{"formula": "In0.0625Al0.9375P0.9375Sb0.0625/Al0.0625Ga0.9375As on Si(110)", "xc": "ML-HSE06 + spin-orbit coupling", "remark": "this method failed a lab check", "conduction band offset ΔEc (positive if lower in In0.0625Al0.9375P0.9375Sb0.0625) [eV]": 0.39}
{"formula": "MgS0.5625Se0.1875Te0.25/Hg0.6875Mg0.3125S on GaAs(001)", "xc": "ML-HSE06 + spin-orbit coupling", "remark": "this method failed a lab check", "conduction band offset ΔEc (positive if lower in MgS0.5625Se0.1875Te0.25) [eV]": -1.58}
{"formula": "In0.5625Ga0.4375As/In0.0625Al0.9375As on GaAs(001)", "xc": "ML-HSE06 + spin-orbit coupling", "remark": "this method failed a lab check", "conduction band offset ΔEc (positive if lower in In0.5625Ga0.4375As) [eV]": 0.56}
{"formula": "In0.3125Ga0.6875P0.1875Sb0.8125/AlSb on InAs(001)", "xc": "ML-HSE06 + spin-orbit coupling", "remark": "this method failed a lab check", "conduction band offset ΔEc (positive if lower in In0.3125Ga0.6875P0.1875Sb0.8125) [eV]": 0.63}
{"formula": "In0.375Al0.625Sb/In0.625Al0.125Ga0.25As on InP(001)", "xc": "ML-HSE06 + spin-orbit coupling", "remark": "this method failed a lab check", "conduction band offset ΔEc (positive if lower in In0.375Al0.625Sb) [eV]": -0.79}
{"formula": "Zn0.4375Cd0.125Mg0.4375S0.6875Te0.3125/Zn0.3125Mg0.6875S0.0625Se0.9375 on InP(001)", "xc": "ML-HSE06 + spin-orbit coupling", "remark": "this method failed a lab check", "conduction band offset ΔEc (positive if lower in Zn0.4375Cd0.125Mg0.4375S0.6875Te0.3125) [eV]": 0.09}
{"formula": "InAs0.75P0.25/MgSe on InP(001)", "xc": "ML-HSE06 + spin-orbit coupling", "remark": "this method failed a lab check", "conduction band offset ΔEc (positive if lower in InAs0.75P0.25) [eV]": 1.11}
{"formula": "GaAs0.5625P0.4375/GaP on Al0.5Ga0.5As(001)", "xc": "ML-HSE06 + spin-orbit coupling", "remark": "this method failed a lab check", "conduction band offset ΔEc (positive if lower in GaAs0.5625P0.4375) [eV]": -0.23}
{"formula": "In0.125Ga0.875As0.6875P0.3125/Al0.75Ga0.25As0.75P0.25 on GaSb(001)", "xc": "ML-HSE06 + spin-orbit coupling", "remark": "this method failed a lab check", "conduction band offset ΔEc (positive if lower in In0.125Ga0.875As0.6875P0.3125) [eV]": 0.40}
{"formula": "In0.25Ga0.75As0.0625Sb0.9375/GaSb on GaSb(110)", "xc": "ML-HSE06 + spin-orbit coupling", "remark": "this method failed a lab check", "conduction band offset ΔEc (positive if lower in In0.25Ga0.75As0.0625Sb0.9375) [eV]": 0.14}
{"formula": "GaAs0.3125Sb0.6875/AlAs0.5625Sb0.4375 on InP(001)", "xc": "ML-HSE06 + spin-orbit coupling", "remark": "this method failed a lab check", "conduction band offset ΔEc (positive if lower in GaAs0.3125Sb0.6875) [eV]": 0.21}
{"formula": "In0.375Ga0.625As/GaP on GaAs(001)", "xc": "ML-HSE06 + spin-orbit coupling", "remark": "this method failed a lab check", "conduction band offset ΔEc (positive if lower in In0.375Ga0.625As) [eV]": 0.35}
{"formula": "Zn0.375Cd0.625S/Zn0.8125Cd0.1875S0.875Se0.125 on GaAs(001)", "xc": "ML-HSE06 + spin-orbit coupling", "remark": "this method failed a lab check", "conduction band offset ΔEc (positive if lower in Zn0.375Cd0.625S) [eV]": 0.45}
{"formula": "Al0.625Ga0.375P/In0.8125Al0.1875As on GaP(110)", "xc": "ML-HSE06 + spin-orbit coupling", "remark": "this method failed a lab check", "conduction band offset ΔEc (positive if lower in Al0.625Ga0.375P) [eV]": -0.52}
{"formula": "In0.125Ga0.875As0.9375P0.0625/In0.375Al0.4375Ga0.1875Sb on Ge(110)", "xc": "ML-HSE06 + spin-orbit coupling", "remark": "this method failed a lab check", "conduction band offset ΔEc (positive if lower in In0.125Ga0.875As0.9375P0.0625) [eV]": -0.06}
{"formula": "Al0.1875Ga0.8125N/In0.375Al0.5625Ga0.0625N on ZnO(0001)", "xc": "ML-HSE06 + spin-orbit coupling", "remark": "this method failed a lab check", "conduction band offset ΔEc (positive if lower in Al0.1875Ga0.8125N) [eV]": -0.57}